Th2ZnGa3Fe2Co11 in R-3m / ML-r2SCAN / E_form -0.16 eV per atom
Si4SeS3 in P-1 / ML-r2SCAN / electronic part of the relative permittivity (ε_el) 8.9
HfOSe in P4/nmm / ML-HSE06 (remark: without LO-TO splitting) / highest Γ-point phonon frequency 597 cm⁻¹
Pt3Zn2 in Ibam, neutral Pt vacancy, Pt-rich / ML-r2SCAN / formation enthalpy 0.96 eV
a-Ta16.4Si9.2Y6O68.4 / ML-r2SCAN (remark: a learned potential made the glass) / form. energy -3.09 eV per atom
Cs3Rb2Hg4Cl13 in Cm / ML-r2SCAN+rVV10 / E_form -1.55 eV per atom
Sn3Ga on amorphous HfSiO4 / ML-r2SCAN (remark: a learned potential made the glass; this method failed a lab check) / WF_eff 4.38 eV
GaGeTe(0001) (R-3m) deposited on PbSe(111) (Fm-3m) / ML-r2SCAN+rVV10 with HSE06 band edges / valence-band offset (GaGeTe minus PbSe) -0.50 eV
amorphous La75Fe25 oxide / ML-r2SCAN+rVV10 (remark: a learned potential made the glass) / Young modulus 79 GPa
HfMoSi in P-62m / ML-r2SCAN / bulk resistivity at room temperature 64 μΩ cm
TeO2 in P41212, F on Te's site / an ML model of the study of a defect (r2SCAN, against HSE06's band edges) (remark: further charges may be stable) / ΔH_f of the defect at E_F = E_VBM + E_g/2 in its most favorable growth limit 2.23 eV
Pd(111) on BP(110) (zinc blende structure) / ML-r2SCAN+rVV10 with HSE06 band edges / barrier height Φ_Bn 1.44 eV